# Predictions of a model fitted to DFT for real and hypothetical materials (not calculations)

Calculations on In$_2$Ba$_2$O$_5$ in P4/mmm with ML-PBEsol+U yield an electronic permittivity of 5.0.
Calculations on Ti$_4$Bi$_2$O$_{11}$ in C2/c with ML-r2SCAN+U and HSE06 yield an electronic permittivity of 5.6.
Calculations on V$_2$Al$_2$Cs$_2$O$_9$ in C2/m with ML-r2SCAN yield an electronic permittivity of 2.8.
Calculations on MgB$_2$F$_8$ in C2/m with ML-r2SCAN yield an electronic permittivity of 1.9.
Calculations on AcCl$_3$ in P6$_3$/m with ML-HSE06 yield an electronic permittivity of 3.2.
Calculations on La7Sc16BiO36 in P-1 with ML-r2SCAN yield an electronic permittivity by r2SCAN of 4.5.
Calculations on NbS$_5$P in P4/nmm with ML-HSE06 yield an electronic permittivity of 5.2.
Calculations on S$_2$O$_3$F in C2/c with ML-HSE06 yield an electronic permittivity of 2.7.